Estimated by a model fitted to DFT

| Formula | Functional | Remark | Result |
|---|---|---|---|
| HfN(100) on a RbLaS₂(101̄1) substrate | ML-estimated r²SCAN+rVV10 | this method failed a lab check: work of separation | work of interfacial separation 0.62 J/m² |
| LaH₂(111) on a NiGe(001) substrate | ML-estimated r²SCAN+rVV10 | - | work of interfacial separation 1.97 J/m² |
| LaMg₃(111) on a LuIr₂(111) substrate | ML-estimated r²SCAN+rVV10 | - | work of interfacial separation 3.96 J/m² |
| NbIr₃(100) on a Ni₂In₃(0001) substrate | ML-estimated r²SCAN+rVV10 | - | work of interfacial separation 3.46 J/m² |
| Pm-3m VIr3(111) on Fm-3m Ca(111) | ML-estimated r²SCAN+rVV10 | - | work of interfacial separation 2.96 J/m² |
| PaN(100) on a Ni₃Si(111) substrate | ML-estimated r²SCAN+rVV10 | - | work of interfacial separation 3.07 J/m² |
| Co₂MnSn(100) on a PtCoO₂(011̄2) substrate | ML-estimated r²SCAN+rVV10 | - | work of interfacial separation 3.08 J/m² |
| tetragonal PbTiO₃(210) on a BaSnO₃(110) substrate | ML-estimated r²SCAN+rVV10 | - | work of interfacial separation 2.05 J/m² |
| Ca(110) on a Zr₅Te₄(100) substrate | ML-estimated r²SCAN+rVV10 | - | work of interfacial separation 1.13 J/m² |
| Ni₂In₃(011̄1) on a TaAs(001) substrate | ML-estimated r²SCAN+rVV10 | - | work of interfacial separation 2.97 J/m² |
| Pnma HfSi(210) on Pnma GeS(001) | ML-estimated r²SCAN+rVV10 | this method failed a lab check: work of separation | work of interfacial separation 0.94 J/m² |
| TaSe₃(101̄) on a W₂C(101) substrate | ML-estimated r²SCAN+rVV10 | - | work of interfacial separation 1.9 J/m² |
| Mo(100) on an AlTaO₄(001) substrate | ML-estimated r²SCAN+rVV10 | this method failed a lab check: work of separation | work of interfacial separation 1.87 J/m² |
| TaSe₃(101̄) on a TaVO₅(010) substrate | ML-estimated r²SCAN+rVV10 | this method failed a lab check: work of separation | work of interfacial separation 0.21 J/m² |
| GdTaO₄(001) on a t-HfO₂(100) substrate | ML-estimated r²SCAN+rVV10 | - | work of interfacial separation 1.79 J/m² |
| HfTe₅(010) on a LaSn₃(110) substrate | ML-estimated r²SCAN+rVV10 | - | work of interfacial separation 0.72 J/m² |
| Zn(0001) on fluorite-type CoSi₂(110) | ML-estimated r²SCAN+rVV10 | this method has passed no lab check, and failed one on pairs that react | work of separation (WoS) 2.07 J/m² |
| Ta₂C(011̄1) on a Cu₆Sn₅(100) substrate | ML-estimated r²SCAN+rVV10 | - | work of interfacial separation 2.64 J/m² |
| Na(100) on a RuAl(100) substrate | ML-estimated r²SCAN+rVV10 | - | work of interfacial separation 1.8 J/m² |
| SrPd₅(0001) on a Nb₂AlC(0001) substrate | ML-estimated r²SCAN+rVV10 | - | work of interfacial separation 5.42 J/m² |
| BaSnO₃(100) on a BaSrTi₂O₆(110) [perovskite (100)] substrate | ML-estimated r²SCAN+rVV10 | - | work of interfacial separation 2.69 J/m² |
| Co₂FeAl(110) on a Ba₃MgNb₂O₉(101̄2) substrate | ML-estimated r²SCAN+rVV10 | this method failed a lab check: work of separation | work of interfacial separation 1.35 J/m² |
| FePt(101) on a Pt₂Te₃(0001) substrate | ML-estimated r²SCAN+rVV10 | - | work of interfacial separation 1.38 J/m² |
| Cmcm InI(111) on I4/mmm La2O2Te(102) | ML-estimated r²SCAN+rVV10 | - | work of interfacial separation 0.56 J/m² |
| P-3m1 CaO2H2(0001) on P63mc GaN(10-10) | ML-estimated r²SCAN+rVV10 | - | work of interfacial separation 1.03 J/m² |
| I4/mcm Nb5Si3(100) on Pnma Ca2Si(011) | ML-estimated r²SCAN+rVV10 | this method failed a lab check: work of separation | work of interfacial separation 1.98 J/m² |
| Ni₂In₃(011̄1) on a RbCaF₃(110) substrate | ML-estimated r²SCAN+rVV10 | this method failed a lab check: work of separation | work of interfacial separation 0.57 J/m² |
| Rh(100) on a Cu₃TaS₄(110) substrate | ML-estimated r²SCAN+rVV10 | this method failed a lab check: work of separation | work of interfacial separation 1.97 J/m² |
| Pm-3m PrHg(111) on Pmmn TaNi3(010) | ML-estimated r²SCAN+rVV10 | - | work of interfacial separation 3.43 J/m² |
| PdCu₃(110) on an InF₃(0001) substrate | ML-estimated r²SCAN+rVV10 | this method failed a lab check: work of separation | work of interfacial separation 0.89 J/m² |
| LaLuO₃(100) on a LiAlSi(110) substrate | ML-estimated r²SCAN+rVV10 | - | work of interfacial separation 1.81 J/m² |
| Mg₂Si(110) on a SnS₂(0001) substrate | ML-estimated r²SCAN+rVV10 | - | work of interfacial separation 0.98 J/m² |